Estimates for ideal, clean interfaces

## I41/amd Sn(100) on I4/mmm VNi3(001)
surrogate r2SCAN+rVV10 results
W_sep: 2.96 J/m2

## film of cubic Ir(100) on rhombohedral CuRhO2(10-11)
surrogate r2SCAN+rVV10 results
remark: this method failed a lab check: work of separation
W_sep: 3.05 J/m2

## film of cubic Co(100) on W(100) (Im-3m)
surrogate r2SCAN+rVV10 results
W_sep: 4.88 J/m2

## film of cubic V(100) on cubic NiO(100)
surrogate r2SCAN+rVV10 results
remark: this method failed a lab check: work of separation
W_sep: 2.88 J/m2

## film of cubic YP(100) on cubic BaTe(100)
surrogate r2SCAN+rVV10 results
remark: this method failed a lab check: work of separation
W_sep: 0.49 J/m2

## Fd-3m LaRu2(110) on Cmcm Pd3Te2(010)
surrogate r2SCAN+rVV10 results
W_sep: 2.84 J/m2

## film of monoclinic NbAs2(20-1) on tetragonal ZrSiS(001)
surrogate r2SCAN+rVV10 results
W_sep: 0.9 J/m2

## Pnma Pt3Ge2(100) on I4/mcm Ta2Si(211)
surrogate r2SCAN+rVV10 results
W_sep: 4.07 J/m2

## film of cubic Fe(100) on tetragonal Pt2Si(100)
surrogate r2SCAN+rVV10 results
W_sep: 3.7 J/m2

## Fm-3m BaF2(110) on R-3m CaCN2(01-12)
surrogate r2SCAN+rVV10 results
W_sep: 0.57 J/m2

## film of cubic NaCl(100) on tetragonal KN3(112)
surrogate r2SCAN+rVV10 results
W_sep: 0.24 J/m2

## film of cubic LaZn(110) on orthorhombic ZrO2(110)
surrogate r2SCAN+rVV10 results
remark: this method failed a lab check: work of separation
W_sep: 2.68 J/m2

## Cmcm Pd3S(110) on P212121 KAs(001)
surrogate r2SCAN+rVV10 results
remark: this method failed a lab check: work of separation
W_sep: 1.2 J/m2

## film of Zn(0001) on VSi-terminated A15-structured V3Si(001)
surrogate r2SCAN+rVV10 results
remark: this method has passed no lab check, and failed one on pairs that react
W_sep: 2.75 J/m2

## film of hexagonal C(0001) on tetragonal Pt3Ge(211)
surrogate r2SCAN+rVV10 results
W_sep: 0.46 J/m2

## film of cubic RbCl(100) on tetragonal RuIn3(001)
surrogate r2SCAN+rVV10 results
W_sep: 0.27 J/m2

## P-6m2 NbN(10-11) on Cmm2 V2MoO8(010)
surrogate r2SCAN+rVV10 results
remark: this method failed a lab check: work of separation
W_sep: 4.15 J/m2

## film of cubic Ta(100) on tetragonal MoO2(100)
surrogate r2SCAN+rVV10 results
W_sep: 3.24 J/m2

## film of tetragonal Gd2BiO2(001) on orthorhombic BaCeO3(010)
surrogate r2SCAN+rVV10 results
remark: this method failed a lab check: work of separation
W_sep: 2.22 J/m2

## I4/mcm Ta2Ni(211) on Fm-3m MgSe(100)
surrogate r2SCAN+rVV10 results
remark: this method failed a lab check: work of separation
W_sep: 1.72 J/m2

## film of monoclinic NbAs2(20-1) on cubic OsSi(110)
surrogate r2SCAN+rVV10 results
remark: this method failed a lab check: work of separation
W_sep: 2.53 J/m2

## film of hexagonal ZrB2(0001) on orthorhombic SrZrO3(001)
surrogate r2SCAN+rVV10 results
remark: this method failed a lab check: work of separation
W_sep: 2.25 J/m2

## film of orthorhombic Cu3Sn(100) on hexagonal YGa2(0001)
surrogate r2SCAN+rVV10 results
W_sep: 2.49 J/m2

## P42/nmc ZrO2(100) on I-43d Sc4C3(110)
surrogate r2SCAN+rVV10 results
W_sep: 3.59 J/m2